# Neural-network predictions for real and hypothetical materials

Calculations on zirconia covered by Nb3Cr with ML-r2SCAN (remark: a learned potential made the glass) yield a W_sep (unrelaxed) of 3.3 J m⁻².
With ML-r2SCAN, we obtain for AgPb on amorphous HfO2 (remark: a learned potential made the glass) a W_sep (unrelaxed) of 0.3 J m⁻².
Calculations on alumina covered by crystalline Mo3WN4 with ML-r2SCAN (remark: a learned potential made the glass) yield a W_sep (unrelaxed) of 1.7 J m⁻².
Calculations on hafnium oxide covered by MoZr with ML-r2SCAN (remark: a learned potential made the glass) yield a W_sep (unrelaxed) of 3.3 J m⁻².